Neural-network predictions for possibly hypothetical materials:

formula & symmetry & case & method & E_vac − E_VBM [eV] \\
\hline
trigonal Cs₂IrF₆ (cesium iridium fluoride) & P3̄m1 & (101̄0) slab, from the bulk band edges & ML-r2SCAN & 4.72 \\
monoclinic Ba₃WO₆ (barium tungsten oxide) & C2/m & (111) slab, from the bulk band edges & ML-HSE06 & 5.80 \\
monoclinic KY₂OsO₆ (potassium yttrium osmium oxide) & P2₁/c & (001) slab, from the bulk band edges & ML-r2SCAN & 2.20 \\
(011)-oriented orthorhombic Ba₂GeO₄ surface & Pnma & from the bulk band edges & ML-r2SCAN & 4.93 \\
Ba3W2MoO9 & P63/mmc & (10-10) surface, from the bulk band edges & ML-HSE06 & 3.12 \\
(001)-oriented tetragonal ordered ZnSe₀.₂S₀.₈ surface & I4̄m2 & from the bulk band edges & ML-r2SCAN & 5.78 \\
orthorhombic CoSnTe (cobalt tin telluride) & Pbca & (410) slab, from the bulk band edges & ML-HSE06 & 4.90 \\
ThZrO4 & I41/a & (110) surface, from the bulk band edges & ML-r2SCAN & 6.42 \\
orthorhombic SnS (tin sulfide) & Cmcm & (010) slab, from the bulk band edges & ML-r2SCAN+rVV10 & 4.45 \\
(001)-oriented triclinic SbOCl₃ surface & P1̄ & from the bulk band edges & ML-HSE06 & 8.93 \\
monoclinic Ca₂Y₂O₅ (calcium yttrium oxide) & P2₁/m & (101̄) slab, from the bulk band edges & ML-HSE06 & 5.39 \\
(101̄0)-oriented rhombohedral BiTi(PO₄)₃ surface & R3̄ & from the bulk band edges & ML-HSE06 & 10.51 \\
Cr2CoBiO6 & Pnma & (100) surface, from the bulk band edges & ML-HSE06 & 5.69 \\
monoclinic K₂U₂O₇ (potassium uranium oxide) & P2₁/c & (011) slab, from the bulk band edges & ML-r2SCAN & 4.92 \\
Na4Ir(NO2)6 & C2/m & (20-1) surface, from the bulk band edges & ML-r2SCAN & 5.62 \\